These calculated values have been blurred a little, so none is exact.

Here the association energy (Fermi energy at the valence band edge, > 0 is attractive) for a Sn<sub>In</sub>-Se<sub>P</sub> pair in zinc-blende indium monophosphide is given by approximate HSE06 as -0.70 eV.
The approximate HSE06 functional places the (2-/3-) thermodynamic transition level below the conduction band edge for a Ti<sub>Hf</sub>-Al<sub>Hf</sub> pair in o-hafnium(IV) oxide (Pca2<sub>1</sub>, no. 29) at 1.52 eV.
In approximate r2SCAN+rVV10, the reversible work per unit area to separate the interface into two free surfaces associated with a TiAl(101) coating on NiSi<sub>2</sub>(111) (remark: this method failed its lab check) is 2.96 J m-2.
The predicted association energy (neutral pair from neutral constituents, > 0 is attractive) for a V<sub>Zn</sub>-Sn<sub>Ga</sub> pair in indium gallium zinc oxide (P2/m, no. 10, chemically ordered alloy) (remark: the host may rearrange around v_Zn(0)), using approximate HSE06, is 1.99 eV.
Turning to substitutional Sn on Si site 1 of plane 4, with 4 Si nearest neighbors, in sample 2 of an amorphous Mo<sub>0.33</sub>Si<sub>0.67</sub> contact to Si, the approximate r2SCAN (VASP, relaxed, k points: 4, spin orbit: False) change in electron barrier height (ΔΦ<sub>B</sub>,n) amounts to about 0.0 eV.
System: a vertical ZnPS<sub>3</sub>/phosphorene heterostructure of monolayers; functional: approximate r2SCAN+rVV10 with HSE06 band edges; conduction band offset (ZnPS<sub>3</sub> relative to phosphorene): 0.48 eV.
Density functional theory with approximate r2SCAN puts the E<sub>rel</sub> (lowest found at r = 4.5 Å, q = 0, zero at the nearest pair) for a Mg<sub>Ga</sub>-C<sub>Ga</sub> pair in alpha-gallium mononitride at 0.4 eV.
Based on approximate HSE06 (Ansatz, unrelaxed), the impurity segregation energy from the bulk for the P dopant occupying the Ge position surrounded by 4 Ti and 2 Si within amorphous Ti<sub>0.33</sub>(Si,Ge)0.67 in contact with Si<sub>0.5</sub>Ge<sub>0.5</sub> (site 3 of sample 3) is estimated at about -0.84 eV.
Note that the approximate PBE0 association energy ((Si<sub>Al</sub>-Zr<sub>Al</sub>)[2-] formed from Si<sub>Al</sub>[-] + Zr<sub>Al</sub>[-], > 0 is attractive) for Si on Al's site next to Zr on Al's site in wurtzite AlN (P63mc) (remark: the host may rearrange around Si_Al–Zr_Al(-2)) is about 1.59 eV.
Turning to an O<sub>i</sub>-C<sub>Si</sub> pair in α-quartz silicon(IV) oxide (remark: C_Si–O_i(-2) is lower with its parts further apart), the approximate HSE06 (0/2-) thermodynamic transition level above the valence band edge amounts to 4.71 eV.
For V<sub>Ti</sub>-mediated Cu<sub>Ti</sub> diffusion in titanium(IV) carbide (Fm-3m, no. 225, rock-salt) (remark: The search reached its limit of time before it had tried every likely hop, so a lower path is likelier than usual; The C atoms round a vacancy of Ti can bond to each other in many ways, of which a search meets only some), we find the approximate r2SCAN ΔE<sub>m</sub> for 3D migration to be about 4.14 eV.
System: a vertical MoSeTe/WS<sub>2</sub> heterostructure of monolayers; functional: approximate r2SCAN+rVV10 with HSE06 band edges; conduction band offset (MoSeTe relative to WS<sub>2</sub>): 0.6 eV.
The approximate HSE06 functional places the association energy ((Be<sub>Ga</sub>-Cd<sub>Ga</sub>)[-] formed from Be<sub>Ga</sub>[-] + Cd<sub>Ga</sub>[0], > 0 is attractive) for a Cd<sub>Ga</sub>-Be<sub>Ga</sub> pair in wurtzite gallium mononitride (P6<sub>3</sub>mc, no. 186) at about 0.0 eV.
The short answer is that the approximate r2SCAN+rVV10 with HSE06 band edges conduction band offset (MoSSe relative to HfSe<sub>2</sub>) for a vertical MoSSe/HfSe<sub>2</sub> heterostructure of monolayers is 0.87 eV.
For the association energy (neutral pair from neutral constituents, > 0 is attractive) for a Sc<sub>Al</sub>-B<sub>Al</sub> pair in wurtzite aluminium nitride, the approximate HSE06 value is 0.3 eV.
[approximate r2SCAN (Ansatz, on VASP's structure)] The change in electron barrier height (ΔΦ<sub>B</sub>,n) for an amorphous Ti<sub>0.33</sub>(Si,Ge)0.67 contact on Si<sub>0.5</sub>Ge<sub>0.5</sub> (sample 4) with the Ge atom at site 4 of layer 2 (coordinated to 1 Ti, 3 Ge and 1 Si) replaced by Al is 0.20 eV.
Question: For an Y<sub>Zr</sub>-La<sub>Zr</sub> pair in hafnium zirconate (Pc, no. 7, chemically ordered alloy), what is the association energy ((La<sub>Zr</sub>-Y<sub>Zr</sub>)[0] formed from La<sub>Zr</sub>[0] + Y<sub>Zr</sub>[0], > 0 is attractive) in approximate r2SCAN? Answer: -0.31 eV.
